Estimated by a model fitted to DFT

According to ML-predicted r2SCAN+rVV10, the Y2MoO6 (010) [C2/c]/HfSe3 (001) [P21/m] interface has an interface separation energy of 0.3 J/m2.

At the ML-predicted r2SCAN+rVV10 level, I4/mmm In(110) on Fm-3m HfC(100) shows an interface separation energy of 1.6 J/m2.

At the ML-predicted r2SCAN+rVV10 level, Zr (0001)/VB (111) (remark: this method has passed no lab check, and failed one on pairs that react) shows a work of interfacial separation per unit area of 4.5 J/m2.

According to ML-predicted r2SCAN+rVV10, the Mo (100) [Im-3m]/Bi3Se4 (0001) [R-3m] interface has an interface separation energy of 3.1 J/m2.

At the ML-predicted r2SCAN+rVV10 level, P4/mcc NbTe4(100) on I4/mmm WSi2(001) shows an interface separation energy of 0.9 J/m2.

According to ML-predicted r2SCAN+rVV10, the HfSiS (001) [P4/nmm]/InP (110) [F-43m] interface (remark: this method failed a lab check: work of separation) has an interface separation energy of 0.3 J/m2.

According to ML-predicted r2SCAN+rVV10, Pb(111) on ZnTiO3(10−14) (ilmenite structure) (remark: this method failed a lab check: a work of adhesion's change between two substrates) has a work of interfacial separation per unit area of 0.5 J/m2.

According to ML-predicted r2SCAN+rVV10, the WTe2 (001) [Pmn21]/GaN (111)A [F-43m] interface (remark: this method failed a lab check: work of separation) has an interface separation energy of 0.8 J/m2.